Within ML-r2SCAN, Ge2 Pd8 Sn1 (space group C2/m, #12) is found to have a minimum principal-axis bare plasma energy ħω_p,min of 4.39 eV.
Within ML-r2SCAN, intermetallic Sc5Cr6Co2Rh2 (space group C2/m, #12) is found to have a minimum principal-axis bare plasma energy ħω_p,min of 1.83 eV.
Within ML-r2SCAN, intermetallic Sc6Fe5Pd (space group Immm, #71) is found to have a minimum principal-axis bare plasma energy ħω_p,min of 4.19 eV.
Ba2Ni4GaGe3 (barium nickel gallium germanide) (space group P-4m2, #115) was studied in ML-r2SCAN, where its minimum principal-axis bare plasma energy ħω_p,min equals 2.78 eV.
Ti3Mn7Al13B4 (titanium manganese aluminum boride) (space group Pm, #6) was studied in ML-r2SCAN, where its minimum principal-axis bare plasma energy ħω_p,min equals 1.20 eV.
Pu6MoSb (plutonium molybdenum antimonide) (space group Cmmm, #65) was studied in ML-r2SCAN, where its minimum principal-axis bare plasma energy ħω_p,min equals 1.38 eV.
Ag2 La8 Si1 (space group C2/m, #12) was studied in ML-r2SCAN, where its minimum principal-axis bare plasma energy ħω_p,min equals 2.05 eV.
Within ML-r2SCAN+U, Sr10Fe10O27 (strontium iron oxide) (space group Pmm2, #25) is found to have a minimum principal-axis bare plasma energy ħω_p,min of 0.64 eV.
intermetallic BaSrGa3 (space group Cmcm, #63) was studied in ML-r2SCAN, where its minimum principal-axis bare plasma energy ħω_p,min equals 1.51 eV.
Within ML-r2SCAN, intermetallic Ta2NiZn3 (space group P63/mmc, #194) is found to have a minimum principal-axis bare plasma energy ħω_p,min of 3.17 eV.
Within ML-r2SCAN, intermetallic Zn17Ga3Ag3Au8 (space group I-42m, #121) is found to have a minimum principal-axis bare plasma energy ħω_p,min of 4.54 eV.
Within ML-r2SCAN, Sr2Au6MgSi (strontium gold magnesium silicide) (space group R-3m, #166) is found to have a minimum principal-axis bare plasma energy ħω_p,min of 3.63 eV.
Within ML-r2SCAN, intermetallic ZrV5Ru6 (space group Immm, #71) is found to have a minimum principal-axis bare plasma energy ħω_p,min of 3.09 eV.
Within ML-r2SCAN, Sc13Al2TeSe8 (space group Fdd2) is found to have a minimum principal-axis bare plasma energy ħω_p,min of 1.52 eV.
SrMgN2 (space group I4/mmm) was studied in ML-r2SCAN+rVV10, where its minimum principal-axis bare plasma energy ħω_p,min equals 0.48 eV.
intermetallic Ba3Au3Al (space group C2/m, #12) was studied in ML-r2SCAN, where its minimum principal-axis bare plasma energy ħω_p,min equals 1.78 eV.
Ta6In2Te5S8 (space group Imm2) was studied in ML-r2SCAN+rVV10, where its minimum principal-axis bare plasma energy ħω_p,min equals 0.47 eV.
Within ML-r2SCAN+rVV10, Pd1 S1 Te1 (space group P3m1, #156) is found to have a minimum principal-axis bare plasma energy ħω_p,min of 4.28 eV.
BaNi2Ga (space group R-3m) was studied in ML-r2SCAN, where its minimum principal-axis bare plasma energy ħω_p,min equals 1.84 eV.
intermetallic Zr2TiPd (space group Cmcm, #63) was studied in ML-r2SCAN, where its minimum principal-axis bare plasma energy ħω_p,min equals 2.17 eV.
Within ML-r2SCAN, intermetallic La7Al5In2Ni4 (space group C2/m, #12) is found to have a minimum principal-axis bare plasma energy ħω_p,min of 1.77 eV.
Sr2Ni3InGe4 (strontium nickel indium germanide) (space group P-4m2, #115) was studied in ML-r2SCAN, where its minimum principal-axis bare plasma energy ħω_p,min equals 3.34 eV.
intermetallic La12Ru6In (space group Im-3, #204) was studied in ML-r2SCAN, where its minimum principal-axis bare plasma energy ħω_p,min equals 1.86 eV.
Mn2 O6 S1 (space group P42/mnm, #136) was studied in ML-r2SCAN, where its minimum principal-axis bare plasma energy ħω_p,min equals 0.79 eV.
Within ML-r2SCAN, HfRhSn (space group P-62m) is found to have a minimum principal-axis bare plasma energy ħω_p,min of 0.82 eV.
La2 P1 Sb2 Sc2 (space group I4/mmm, #139) was studied in ML-r2SCAN+rVV10, where its minimum principal-axis bare plasma energy ħω_p,min equals 2.31 eV.
Within ML-r2SCAN, Y5ZrSe4 (yttrium zirconium selenide) (space group I4/m, #87) is found to have a minimum principal-axis bare plasma energy ħω_p,min of 2.53 eV.
intermetallic Mg3Rh4Pd (space group P4/mmm, #123) was studied in ML-r2SCAN, where its minimum principal-axis bare plasma energy ħω_p,min equals 3.93 eV.
Within ML-r2SCAN, Mg2Ni2Si3 (magnesium nickel silicide) (space group C2/m, #12) is found to have a minimum principal-axis bare plasma energy ħω_p,min of 4.51 eV.
P2 Ru7 Sb2 Zn1 (space group I4/mmm, #139) was studied in ML-r2SCAN, where its minimum principal-axis bare plasma energy ħω_p,min equals 2.12 eV.
Th2Sc4In5Ni2Ag (space group Imma) was studied in ML-r2SCAN, where its minimum principal-axis bare plasma energy ħω_p,min equals 1.65 eV.
Within ML-r2SCAN, intermetallic Y2Ir4GaIn3 (space group P-4m2, #115) is found to have a minimum principal-axis bare plasma energy ħω_p,min of 3.40 eV.